About these data: all values are estimated by a machine-learned model of the named method and are neither calculated nor measured. Some random noise has been added.

For the neutral complex binding energy for a complex of a single Cr atom replacing Si and the Zn-on-Si substitution at nearest-neighbour separation in SiGe, ordered as zinc blende (the real alloy is random), the estimated HSE06 value is about 0.6 eV.
For one Zn atom in an interstitial position bound to a vacancy with four Se on neighbouring lattice sites in Ge (Fd-3m), the estimated HSE06 attachment energy (one extra neutral interstitial joining a neutral cluster, positive if bound) is 1.5 eV.
In estimated HSE06, the neutral binding energy (referenced to the two isolated neutral defects, positive if pairing is favoured) associated with the O-on-Si substitution paired with the B interstitial at nearest-neighbour distance in SiGe (F-43m) is 4.0 eV.
For a pair of adjacent defects in SiGe, ordered as zinc blende (the real alloy is random) comprising an interstitial vanadium atom and the W-on-Ge substitution, estimated HSE06 gives the binding energy (drop in energy from two distant neutral defects to one neutral pair) as 2.3 eV.
For the pair dissociation energy (energy needed to split the neutral pair into isolated neutral defects) for an extra B atom between lattice sites paired with the Zr-on-Si substitution at nearest-neighbour distance in silicon, the estimated HSE06 value is 3.6 eV.
Our estimated HSE06 estimate of the neutral-interstitial binding energy for the complex formed when interstitial W joins a complex of one vacancy and two Se on adjoining lattice sites in Ge is about 2.31 eV.
With estimated HSE06, the complex binding energy (sum of the two neutral formation energies minus that of the neutral pair) for Zr at an interstitial site adjacent to a single B atom replacing Si in SiGe is about 1.6 eV.
If you need the total binding energy for a dopant-vacancy complex of composition SiInV in Ge (Fd-3m) (remark: all defects neutral), estimated HSE06 gives 1.5 eV.
In the case of the Na_Ge substitutional defect and Ru occupying one Ge site on neighbouring sites in Ge (Fd-3m), the neutral complex binding energy from estimated HSE06 is about 1.7 eV.
Applied to C at an interstitial site bound to a single Sn2V defect in Si (Fd-3m), estimated HSE06 gives the interstitial binding energy (relative to the existing neutral cluster and a distant neutral interstitial, positive if bound) as 4.8 eV.
Applied to the first-neighbour pair formed by one Pt atom in an interstitial position and Ti on a host lattice site in germanium, estimated HSE06 gives the association energy (energy released on pairing, with all species neutral) as 2.2 eV.
